Approximate values from a learned model for real and hypothetical materials.

[ML-r2SCAN meta-GGA] TiMnFeCoAs2 in Pmm2: shear modulus = 68 GPa
[ML-DFT (PBEsol)] Sr3Sm4O9 in R3: shear modulus = 44 GPa
[ML-r2SCAN meta-GGA] La2Ni4PtAs3 in I4/mmm: shear modulus = 44 GPa
[ML-r2SCAN meta-GGA] NH4NaK2(SO4)2 in C2: shear modulus = 15 GPa
[ML-r2SCAN meta-GGA] HfMn2SiC in P2: shear modulus = 97 GPa
[ML-r2SCAN meta-GGA] Co4Ru5Cu in P4/mmm: shear modulus = 114 GPa
[ML-r2SCAN meta-GGA] SrTh2B2N5 in P3m1: shear modulus = 59 GPa
[ML-r2SCAN meta-GGA] Rh3GeN in Cmcm: shear modulus = 68 GPa
[ML-r2SCAN meta-GGA] Hf8Cd2Al2N5 in P-3m1: shear modulus = 104 GPa
[ML-r2SCAN meta-GGA] Zr8Ti7N14 in C2/m: shear modulus = 154 GPa
[ML-r²SCAN+rVV10] Sc4Co3S2 in C2/m: shear modulus = 52 GPa
[ML-r²SCAN+rVV10] K2SnBiTe2W in P21: shear modulus = 10 GPa
[ML-r2SCAN meta-GGA] Ba2Ca2Sb2O in I4/mmm: shear modulus = 29 GPa
[ML-r²SCAN+U] Mg2InWO6 in P1: shear modulus = 80 GPa
[ML-r2SCAN meta-GGA] RbSc3F10 in Pmma: shear modulus = 34 GPa
[ML-r2SCAN meta-GGA] Ta2MnGa3 in P63/mmc: shear modulus = 103 GPa